{"formula": "rhombohedral Hg2ScAlS5", "sg": "R3m, No. 160", "xc": "ML-DFT-HSE06", "predicted energy band gap [eV]": 1.67}
{"formula": "orthorhombic FeICl2", "sg": "Imma, No. 74", "xc": "ML-DFT-HSE06", "predicted energy band gap [eV]": 1.59}
{"formula": "monoclinic Sc(OH)3 (scandium(III) hydroxide)", "sg": "C2/c, No. 15", "xc": "ML-GW (G0W0 from r2SCAN)", "predicted energy band gap [eV]": 7.60}
{"formula": "triclinic C24H40N2Si2", "sg": "P-1, No. 2", "xc": "ML-DFT-HSE06", "predicted energy band gap [eV]": 3.58}
{"formula": "monoclinic NO2 (nitrogen(IV) oxide)", "sg": "P21/c, No. 14", "xc": "ML-HSE06 with spin-orbit coupling", "predicted energy band gap [eV]": 4.28}
{"formula": "monoclinic Ca2CeThN4", "sg": "P2/m, No. 10", "xc": "ML-DFT-HSE06", "predicted energy band gap [eV]": 2.17}
{"formula": "triclinic Sc4As2O9", "sg": "P1, No. 1", "xc": "ML-PBE0", "predicted energy band gap [eV]": 5.15}
{"formula": "cubic Cs8Os3As5O24", "sg": "Pm-3m, No. 221", "xc": "ML-DFT-HSE06", "predicted energy band gap [eV]": 1.06}
{"formula": "monoclinic Sr2V6O13", "sg": "C2/m, No. 12", "xc": "ML-GW (G0W0 from r2SCAN)", "predicted energy band gap [eV]": 0.68}
{"formula": "monoclinic Li2Sn3Br8", "sg": "C2/m, No. 12", "xc": "ML-DFT-HSE06", "predicted energy band gap [eV]": 3.01}
{"formula": "MnP2O7", "sg": "Pa-3", "xc": "ML-DFT-HSE06", "predicted energy band gap [eV]": 3.32}
{"formula": "triclinic Ni3SeO4(TeO4)2", "sg": "P-1, No. 2", "xc": "ML-DFT-HSE06", "predicted energy band gap [eV]": 4.24}
{"formula": "monoclinic MgZnSe2", "sg": "Cm, No. 8", "xc": "ML-GW (G0W0 from HSE06)", "predicted energy band gap [eV]": 3.80}
{"formula": "Ba2PtAuC", "sg": "P4/mmm", "xc": "ML-DFT-HSE06", "predicted energy band gap [eV]": 0.00}
{"formula": "Cs3ZnInSn3", "sg": "P21/m", "xc": "ML-DFT-HSE06", "predicted energy band gap [eV]": 1.18}
{"formula": "Mg4V2O4(Se2O5)(SeO3)4", "sg": "Fdd2", "xc": "ML-DFT-HSE06", "predicted energy band gap [eV]": 4.16}
{"formula": "K11Rb3Na6I14Cl6", "sg": "P2/m", "xc": "ML-DFT-HSE06", "predicted energy band gap [eV]": 4.77}
{"formula": "orthorhombic Ba3AlAs3", "sg": "Pnma, No. 62", "xc": "ML-DFT-HSE06", "predicted energy band gap [eV]": 1.16}
{"formula": "monoclinic Cd3SiP2S2", "sg": "P21, No. 4", "xc": "ML-DD-r2SCANH with spin-orbit coupling", "predicted energy band gap [eV]": 2.49}
{"formula": "monoclinic K2Sc2Y2O3NI5", "sg": "C2/m, No. 12", "xc": "ML-HSEsol", "predicted energy band gap [eV]": 2.96}
{"formula": "rhombohedral Ag4UTe5", "sg": "R-3m, No. 166", "xc": "ML-DFT-HSE06", "predicted energy band gap [eV]": 0.00}
{"formula": "GeMo4Se8", "sg": "F-43m", "xc": "ML-DFT-HSE06", "predicted energy band gap [eV]": 0.68}
{"formula": "monoclinic LiBiO2(OH)2", "sg": "P21/c, No. 14", "xc": "ML-DFT-HSE06", "predicted energy band gap [eV]": 2.52}
{"formula": "BaTc(STe4)2", "sg": "C2/m", "xc": "ML-DFT-HSE06", "predicted energy band gap [eV]": 0.13}
{"formula": "Cs2KNaSe2", "sg": "Ibam", "xc": "ML-DFT-HSE06", "predicted energy band gap [eV]": 3.06}
{"formula": "Bi4Te3S3", "sg": "Cm", "xc": "ML-DFT-HSE06", "predicted energy band gap [eV]": 0.83}
{"formula": "SmSbO3", "sg": "R-3", "xc": "ML-DD-r2SCANH with spin-orbit coupling", "remark": "4f levels left out", "predicted energy band gap [eV]": 5.05}
{"formula": "triclinic SrGd2ThZnF14", "sg": "P1, No. 1", "xc": "ML-DFT-HSE06", "predicted energy band gap [eV]": 8.42}
{"formula": "triclinic Sc2Cd10Te4Se9", "sg": "P-1, No. 2", "xc": "ML-DFT-HSE06", "predicted energy band gap [eV]": 1.89}
{"formula": "orthorhombic SnMg2Te2Se", "sg": "Cmc21, No. 36", "xc": "ML-DFT-HSE06", "predicted energy band gap [eV]": 2.02}
{"formula": "rhombohedral CaMgNiTeO6", "sg": "R3, No. 146", "xc": "ML-DFT-HSE06", "predicted energy band gap [eV]": 4.32}
{"formula": "tetragonal GaAs2", "sg": "I4122, No. 98", "xc": "ML-DFT-HSE06", "predicted energy band gap [eV]": 0.97}